Machine-learning estimates, not calculations

Calculations on a Cd dopant on a C site complexed with Cu at an interstitial site in 3C-SiC (F-43m) with estimated hybrid DFT (HSE06) (remark: shallow levels aren't counted) yield a transition level above valence band (+2/+1) of 0.24 eV.

Calculations on a La dopant on a Hf site complexed with N at an interstitial site in monoclinic HfO2 (P21/c) with surrogate hybrid DFT (HSE06) (remark: shallow levels aren't counted) yield a transition level above valence band (0/-1) of 2.84 eV.